Machine-learning estimates, not calculations

Calculations on a complex of a single Sn atom replacing Zr and substitutional Mg on the Zr site at nearest-neighbour separation in monoclinic ZrO2 with ML-estimated HSE06 yield a complex binding energy for total charge -2 of 0.12 eV.
With surrogate HSE06, we obtain for the Be_Ga-La_Ga pair in wurtzite GaN a binding energy (positive if they attract) (between neutral defects) of 0.86 eV.
Calculations on the Zr_B-V_N pair in h-BN with ML-estimated HSE06 yield a charge-neutral pair binding energy of 4.83 eV.
Calculations on N on Si's site next to Pd on Si's site in silicon with estimated HSE06 yield a neutral complex dissociation energy of 1.55 eV.
With estimated HSE06, we obtain for the Si_Hf substitutional defect in the first coordination shell of F substituting for O in zircon-type HfSiO4 a defect-pair binding energy for F_O(-1) + Si_Hf(-2) → F_O–Si_Hf(-3) of 0.36 eV.
Calculations on interstitial C with Li occupying one Si site as its nearest neighbour in sinoite (Si2N2O) with estimated HSE06 yield a binding energy of the +1 complex of 4.12 eV.
Calculations on As on Si's site next to Ti on C's site in 4H-SiC with ML-estimated HSE06 yield a binding energy with pair and constituents neutral of 1.35 eV.
With surrogate HSE06, we obtain for the Ca_C-S_C complex in cubic diamond (C) a binding energy with pair and constituents neutral of 6.86 eV.
Calculations on the Ge vacancy and one Ba atom in place of a host Ge atom side by side in rutile GeO2 with ML-HSE06 yield a binding energy for Ba_Ge(-2) + v_Ge(-2) → Ba_Ge–v_Ge(-4) of 1.3 eV.
Calculations on arsenic at a germanium site paired with a C_i interstitial in α-Ge with surrogate HSE06 yield a binding energy of the neutral pair of 0.71 eV.
Calculations on the B_Si-Ga_N complex in β-Si3N4 with estimated HSE06 yield a pair binding energy at total charge +3 of 4.13 eV.
With estimated HSE06, we obtain for a complex of Ge in place of one Hf atom and interstitial Cr in Hf0.5Zr0.5O2 in hafnia's polar orthorhombic form, with Hf and Zr in alternate (001) planes a fixed-charge binding energy (q = +2) of 0.89 eV.
Calculations on substitutional Be on the Hf site with Y substituting for Hf as its nearest neighbour in ferroelectric orthorhombic HfO2 with ML-predicted HSE06 yield a binding energy (positive if they attract) (Be_Hf(+1) + Y_Hf(-1) → Be_Hf–Y_Hf(0)) of 1.12 eV.
Calculations on the nearest-neighbour configuration of a single Y atom replacing In and an interstitial O atom in crystalline InGaZnO4, with Ga and Zn ordered in rows with ML-predicted HSE06 yield a binding energy with the Fermi level at mid-gap of 0.32 eV.
With surrogate HSE06, we obtain for the nearest-neighbour configuration of substitutional Ca on the Ga site and substitutional F on the As site in zinc-blende GaAs a E_B (neutral) of 2.35 eV.
With ML-estimated HSE06, we obtain for the Si_N-Zn_Al complex in wurtzite AlN an energy released by the reaction Si_N(+2) + Zn_Al(-1) → Si_N–Zn_Al(+1) of 2.09 eV.
With ML-HSE06, we obtain for Mg on In's site next to P on O's site in bixbyite In2O3 a binding energy evaluated at the conduction band's bottom of -0.18 eV.
Calculations on substitutional Li on the Zn sublattice beside a C_Zn substitution in wurtzite ZnO with surrogate HSE06 yield a binding energy associated with C_Zn(+2) + Li_Zn(-1) → C_Zn–Li_Zn(+1) of 1.33 eV.
With ML-estimated HSE06, we obtain for F on the O sublattice adjacent to S occupying one O site in MgO (Fm-3m) an association energy for F_O(+1) + S_O(0) + 2 e⁻ → F_O–S_O(-1) of 0.19 eV.
With surrogate HSE06, we obtain for an interstitial Mn atom adjacent to a single O vacancy in α-Al2O3 a binding energy (positive if they attract) (v_O(-1) + Mn_i(-1) → v_O–Mn_i(-2)) of 2.24 eV.
With estimated HSE06, we obtain for Ag on La's site next to Hf on Al's site in rhombohedral LaAlO3 a binding energy (positive if they attract) (Fermi level at mid-gap) of 0.62 eV.
Calculations on a complex of Nb at an Y site and P substituting for O in bixbyite Y2O3 with ML-predicted HSE06 yield an energy released by the reaction Nb_Y(+2) + P_O(+5) → Nb_Y–P_O(+7) of -1.51 eV.
Calculations on the 1NN complex of F on the O sublattice with substitutional S on the O site in anatase (TiO2) with surrogate HSE06 yield a binding energy (positive if they attract) (F_O(+1) + S_O(+4) → F_O–S_O(+5)) of -0.17 eV.
Calculations on Cl on F's site next to Si on Ca's site in fluorite CaF2 with ML-predicted HSE06 yield a binding energy of the +2 complex of 1.35 eV.